Estimates for ideal, clean interfaces

| formula | functional | remark | work of separation [J/m²] |
|---|---|---|---|
| hexagonal cadmium(0001) on top of hexagonal BaAgP(0001) | ML-r2SCAN+rVV10 | this method failed a lab check: work of separation | 0.63 |
| perovskite potassium magnesium hydride (100) on top of hexagonal KSnAs(10-10) | ML-r2SCAN+rVV10 | - | 0.44 |
| orthorhombic indium phosphate (011) on top of ferroelectric orthorhombic zirconia(100) | ML-r2SCAN+rVV10 | - | 1.64 |
| bcc chromium(110) on top of orthorhombic ZrPtGe(001) | ML-r2SCAN+rVV10 | - | 4.01 |